# Estimates from a network trained on simulations

At the ML-r²SCAN level, boron arsenide (001) contacted by zirconium diboride shows an interface energy of 2.0 J/m².
According to ML-r²SCAN, H-terminated diamond(110) contacted by LaIr$_{5}$ has an interface energy of 0.2 J/m².
At the ML-r²SCAN level, AlGaAs$_{2}$(110) contacted by lanthanum shows an interface energy of -3.2 J/m².
At the ML-r²SCAN level, c-BN(001) contacted by Y$_{2}$In shows an interface energy of 2.1 J/m².